Surrogate-model predictions for known or invented materials (not first-principles results):

Crystal & Functional & Remark & Predicted optical band gap (Tauc) [eV] \\
\hline
amorphous Sc93Te7 oxide & ML-r²SCAN with HSE06's shift & a learned potential made the glass; this method failed a lab check & 4.72 \\
amorphous Ge20Ga16Se64 & ML-r²SCAN with HSE06's shift & a learned potential made the glass; this method failed a lab check & 1.55 \\
glassy 79.5TiO$_2$–20.5Nb$_2$O$_5$ (mol%) & ML-r²SCAN with HSE06's shift & a learned potential made the glass; this method failed a lab check & 4.04 \\
glassy Al$_{41}$Si$_{14}$Sb$_8$Te$_{37}$ & ML-r²SCAN with HSE06's shift & a learned potential made the glass; this method failed a lab check & 1.25 \\
glassy 42.9In$_2$O$_3$–41.4SiO$_2$–15.7ZnO (mol%) & ML-r²SCAN with HSE06's shift & a learned potential made the glass; this method failed a lab check & 2.89 \\
amorphous As64La26In10 oxide & ML-r²SCAN with HSE06's shift & a learned potential made the glass; this method failed a lab check & 4.70 \\
amorphous Zr69Sr31 oxide & ML-r²SCAN with HSE06's shift & a learned potential made the glass; this method failed a lab check & 5.26 \\
amorphous As53Sn26Sb5Te16 & ML-r²SCAN with HSE06's shift & a learned potential made the glass; this method failed a lab check & 0.27 \\